# Machine-learning estimates for possibly hypothetical materials

Formula  Symmetry  Case  Theory  Remark  Result
CaIrGe2  P-4  -  ML-r²SCAN  -  intraband plasma frequency 2.96 eV
AgC10N2H6O4Br2  P-1  -  ML-HSE06  -  predicted band gap 2.17 eV
face-centered cubic Pt  -  isolated Ir solute atom  ML-r²SCAN  -  enthalpy of dissolution of the solute from its elemental form 0.07 eV
NaBiF4  P2/c  -  ML-r²SCAN  -  bulk modulus 54 GPa
Ni3Ga5Ge  P3m1  -  ML-r²SCAN  -  E_f -0.28 eV per atom
interface between crystalline AlIr and SiO2  -  -  ML-r²SCAN  a learned potential made the glass; this method failed a lab check  effective work function (EWF) 4.32 eV
Mn3NbV3Hg3O19  P21  -  ML-HSE06  -  ε_inf 5.16
LaCo4Zn8  I4/mmm, No. 139  -  ML-r²SCAN  -  electron-phonon resistivity at 300 K 35.8 uOhm cm
a-S-Se-Sb-Te (26 at.% Se, 19 at.% Sb and 11 at.% Te, balance S)  -  -  ML-r²SCAN  a learned potential made the glass  total dielectric constant (electronic + ionic) 16.6
cubic Li2Se (111)/InSe (0001) (P63/mmc) interface  -  -  ML-r²SCAN+rVV10 with HSE06 band edges  -  valence band offset E_v(Li2Se) − E_v(InSe) 0.68 eV
Y2PdZn4Ga3  P-4m2, No. 115  Pd_Y–Y_Pd double antisite, charge: 0  ML-r²SCAN  -  ΔE for site exchange of a nearby atom pair 2.31 eV
Ca (111) in contact with MgWO4 (010)  -  -  ML-r²SCAN+rVV10  this method failed a lab check  interfacial cleavage energy 1.39 J/m²
UThSe3  Pnma, No. 62  -  ML-r²SCAN  -  modulus of elasticity in shear 32.3 GPa
Ra3PuSe7  Imm2, No. 44  -  ML-r²SCAN+rVV10  -  modulus of elasticity in shear 17.0 GPa
MnAl2Sb2Te  P3m1, No. 156  -  ML-DD-r²SCANH with spin-orbit coupling  -  predicted band gap 1.54 eV
Ba4N2HI  R-3m, No. 166  -  ML-r²SCAN+rVV10  -  modulus of elasticity in shear 19.6 GPa